| Compound | Symmetry | System | Theory | Result |
|---|---|---|---|---|
| GaIrS | P21/c | at 300 K | ML-r2SCAN | median lifetime (heat carriers) 39.5 ps |
| Sr2MgUO6 | Fm-3m | - | ML-HSE06 | reflectance below the gap 0.099 |
| orthorhombic SnS(100) grown on cubic InP(110) | - | - | ML-r2SCAN+rVV10 with HSE06 band edges | conduction offset (film less substrate) 0.15 eV |
| GaSb/InxGa1−xSb (x = 0.25) heterojunction, (001) orientation, at the in-plane lattice constant of InP | - | - | ML-HSE06 + spin-orbit coupling | estimated first layer's gap 0.66 eV |
| Ba17Ca9GeO27 | P3m1 | - | ML-PBE0 | net magnetic moment 0.000 μB per atom |
| Al2Si2Po2Ge | Pc | - | ML-r2SCAN+rVV10 shifted to the HSE06 gap | direct absorption at 589 nm 5.1 per μm |
| HfRh2 | P63/mmc | - | ML-r2SCAN | mean interband ε2 from 800 to 2500 nm 38.8 |
| C5H8N2O5 | P-1 | - | ML-r2SCAN+rVV10 | density 1.72 g/cm³ |